Machine-learned estimates follow: all values approximate what the named method would give, and none is a calculation or measurement. Some random noise has been added.

For reference, the estimated HSE06 pair binding energy (energy of the isolated neutral defects minus that of the neutral pair) for the O interstitial immediately neighbouring Cl substituting for Se in ZnSe is about 1.9 eV.
What does estimated HSE06 give for the neutral complex binding energy of interstitial Cu next to Ni substituting for Ga in GaN (P63mc)? 2.29 eV.
With the estimated HSE06 functional, the binding energy (cost of moving the two defects far apart, all species neutral) for a complex of Ta occupying one Cd site and substitutional Fe on the Cd site at nearest-neighbour separation in zinc-blende CdTe works out to 0.5 eV.
The estimated HSE06 pair binding energy (neutral charge states, negative if unbound) for the nearest-neighbour configuration of the Cl_i defect and substitutional C on the O site in wurtzite BeO is 3.8 eV.
The value we adopt for the estimated HSE06 pair binding energy (neutral charge states, negative if unbound) of the first-neighbour pair formed by the Te_O substitutional defect and the Bi_Ce substitutional defect in CeO2 (Fm-3m) is about 0.73 eV.
For Sb at a site normally held by Zn adjacent to a single Li interstitial in ZnS (F-43m), the defect binding energy (pair and separate parts all uncharged, positive means bound) at the estimated HSE06 level of theory is 1.24 eV.
Within estimated HSE06, the pair binding energy (energy of the isolated neutral defects minus that of the neutral pair) for one Pd atom in an interstitial position and the Sr-on-Ga substitution side by side in GaSb comes to 1.7 eV.
For Se occupying one N site adjacent to an interstitial Nb atom in BN (P63/mmc), the defect binding energy (pair and separate parts all uncharged, positive means bound) expected from estimated HSE06 is 0.7 eV.
The short answer is that the estimated HSE06 binding energy (drop in energy from two distant neutral defects to one neutral pair) for HfO2 (P21/c) with Au occupying one Hf site sitting right next to the W_i defect is 7.1 eV.
For the neutral binding energy (referenced to the two isolated neutral defects, positive if pairing is favoured) of Li at an interstitial site and a single C interstitial on neighbouring sites in zinc-blende BAs, estimated HSE06 yields 1.58 eV.
Estimated HSE06 | Zn occupying one Sn site directly beside an interstitial Zr atom in SnO (P4/nmm) | association energy (energy released on pairing, with all species neutral) | 1.4 eV
Within estimated HSE06, the defect-defect binding energy for an adsorbed Na atom trapped at a vacancy on the Mo sublattice in monolayer MoTe2 (remark: all defects neutral) comes to 1.9 eV.
For the C_O substitutional defect as a nearest neighbour of S occupying one O site in wurtzite BeO, we find the estimated HSE06 pair dissociation energy (energy needed to split the neutral pair into isolated neutral defects) to be about 1.6 eV.
Result for the O interstitial immediately neighbouring substitutional Zr on the C site in diamond, estimated HSE06 level, binding energy (drop in energy from two distant neutral defects to one neutral pair): about 3.2 eV.
In the estimated HSE06 description of the first-neighbour pair formed by one Li atom in place of a host Hf atom and the Ni-on-Hf substitution in HfO2 (Pca21), the neutral-pair binding energy (positive when the pair is more stable than its separate neutral parts) is 0.9 eV.
The estimated HSE06 functional places the pair binding energy for an adsorbed Pt atom paired with substitutional As on the Se site at nearest-neighbour distance in monolayer MoSe2 (remark: all defects neutral) at 2.1 eV.
Entry for the nearest-neighbour pair of one Fe atom adsorbed on the sheet and one Fe atom in place of a host Mo atom in monolayer MoS2: estimated HSE06 pairing energy (isolated neutral defects minus neutral pair, positive if bound) = 3.08 eV.
